Neural-network predictions for known or invented materials.

Si<sub>31.6</sub>Mg<sub>4.7</sub>O<sub>55.4</sub>N<sub>8.3</sub> glass by ML-r2SCAN+rVV10 (remark: a learned potential made the glass) => formation energy -2.67 eV/atom
AgGeSbS glass (atomic ratio Ag:Ge:Sb:S = 7:7:30:56) by ML-r2SCAN+rVV10 (remark: a learned potential made the glass) => formation energy -0.18 eV/atom
amorphous Sb45Ga11Ge8S36 by ML-r2SCAN+rVV10 (remark: a learned potential made the glass) => formation energy -0.19 eV/atom
Si<sub>24.3</sub>Al<sub>11.7</sub>Y<sub>3.1</sub>O<sub>40.8</sub>N<sub>20.1</sub> glass by ML-r2SCAN+rVV10 (remark: a learned potential made the glass) => formation energy -2.42 eV/atom
SiTeS glass (atomic ratio Si:Te:S = 65:10:25) by ML-r2SCAN+rVV10 (remark: a learned potential made the glass) => formation energy -0.11 eV/atom
Zn<sub>25.5</sub>Si<sub>16.3</sub>O<sub>58.2</sub> glass by ML-r2SCAN+rVV10 (remark: a learned potential made the glass) => formation energy -2.25 eV/atom
CaYP glass (atomic ratio Ca:Y:P = 76:8:16) by ML-r²SCAN (remark: a learned potential made the glass) => formation energy -0.32 eV/atom
amorphous Zr38Hf33Al29 oxynitride with 50% N by ML-r2SCAN+rVV10 (remark: a learned potential made the glass) => formation energy -2.53 eV/atom
amorphous Si15As11Ge64Sn10 by ML-r2SCAN+rVV10 (remark: a learned potential made the glass) => formation energy 0.15 eV/atom
PtHf glass (atomic ratio Pt:Hf = 63:37) by ML-r²SCAN (remark: a learned potential made the glass) => formation energy -1.04 eV/atom
Si<sub>29.1</sub>Mg<sub>3.8</sub>Zr<sub>1.7</sub>O<sub>65.4</sub> glass by ML-r2SCAN+rVV10 (remark: a learned potential made the glass) => formation energy -2.99 eV/atom
CoTaAl glass (atomic ratio Co:Ta:Al = 77:16:7) by ML-r²SCAN (remark: a learned potential made the glass) => formation energy 0.02 eV/atom